ML-r2SCAN gives a-SiO<sub>2</sub>/(Pm,Sc)O<sub>x</sub>/a-HfO<sub>2</sub> (Pm:Sc = 75:25 in the interlayer) (remark: a learned potential made the glass; this method failed a lab check; the HfO2 is largely crystalline) a V<sub>t</sub> shift of -0.469 V.
ML-r2SCAN with HSE06 band edges predicts that a Hf<sub>2</sub>Si/InGaP<sub>2</sub>(110) Schottky contact (remark: this method failed a lab check) has a Schottky barrier to the conduction band of 0.75 eV.
ML-r2SCAN predicts that a ScInIr<sub>4</sub>AlSi(112) slab [P4/mmm] has a work function φ of 4.64 eV.
an ML model of a dielectric-dependent hybrid+SOC predicts that KNbO3/BaSn0.25Ti0.75O3 on NdScO3(001) (remark: this method failed a lab check) has a valence band step from the second layer to the first layer of 0.19 eV.
ML-r2SCAN predicts that CdTe2 [I4mm] has a bulk elastic modulus of 33.0 GPa.
ML-r2SCAN+rVV10 gives monolayer ZrNCl on ZrC(100) an unrelaxed separation energy per unit area of 0.52 J/m².
ML-HSE06 predicts that NaLiZnP2O7 [P21/c] has an estimated band-gap energy of 6.54 eV.
ML-r2SCAN+U gives HgMnAs4O12 [P-31m] an elastic shear modulus of 54 GPa.
ML-r2SCAN+rVV10 predicts that monolayer Bi2Se3 on NbS2 has an unrelaxed separation energy per unit area of 0.27 J/m².
ML-r2SCAN predicts that Ga<sub>2</sub>BiAs [I-42d] has an elastic shear modulus of 34.4 GPa.
ML-r2SCAN predicts that Ga<sub>12</sub>MoPd<sub>8</sub>W<sub>3</sub> [C2/c] has an E<sub>f</sub> of -0.33 eV/atom.
ML-HSE06 on a learned potential's paths gives migration of the Ba vacancy in BaCdS<sub>2</sub> [Pnma] (ion charge: 1, path: the easiest) an E<sub>mig</sub> of 1.20 eV.